Estimates from a network trained on simulations for materials that may not exist.

When Ca2CrPt3As4 [#115] is calculated with ML-r2SCAN meta-GGA, the C33 is 160 GPa. We ran ML-r2SCAN meta-GGA on YScCu2Si2 [#164] and found that its C33 is 126 GPa. We ran ML-r2SCAN meta-GGA on Gd5Si4B7 [#1] and found that its C33 is 223 GPa. When Ti5Ru4Cu [P4/mmm] is calculated with ML-r2SCAN meta-GGA, the C33 is 338 GPa. We ran ML-r2SCAN meta-GGA on FeN4Si5 [P4/mmm] and found that its C33 is 518 GPa. We ran ML-r2SCAN meta-GGA on MgV4GaC2 [#187] and found that its C33 is 253 GPa. We ran ML-r2SCAN meta-GGA on BaAuGaAl [#160] and found that its C33 is 82 GPa. We ran ML-r2SCAN+rVV10 on Sr2NiBi2 [#71] and found that its C33 is 72 GPa. We ran ML-r2SCAN meta-GGA on Mg3Cu2Ru [#123] and found that its C33 is 119 GPa. We ran ML-r2SCAN meta-GGA on Hf2Tl2C [#194] and found that its C33 is 161 GPa. We ran ML-r2SCAN+rVV10 on RuSn2 [#2] and found that its C33 is 175 GPa. When NiHfWO6 [#102] is calculated with ML-r2SCAN meta-GGA, the C33 is 409 GPa. When MgCo4Si6 [#121] is calculated with ML-r2SCAN meta-GGA, the C33 is 349 GPa. When L10 CoPd is calculated with ML-r2SCAN meta-GGA, the C33 is 255 GPa. We ran ML-r2SCAN meta-GGA on BaSn(PO4)2 [#147] and found that its C33 is 94 GPa. When CeB2O4Cl [P-1] is calculated with ML-r2SCAN+U, the C33 is 107 GPa.